# Properties predicted by machine learning (not simulated directly)

Q: What does ML-r2SCAN+rVV10 give for NaLi₃Ag₂H₆ (space group P1̄)?
A: The shear modulus is 19.3 GPa.

Task: estimate the ML-r2SCAN result for NbPd₂Rh (space group P4/mmm).
Answer: shear modulus 108 GPa

Task: estimate the ML-r2SCAN result for Y3Al4Ge2 (space group P-62m).
Answer: shear modulus 50 GPa

Task: estimate the ML-r2SCAN result for Hf5AlS8 (space group P4/mmm).
Answer: shear modulus 46.8 GPa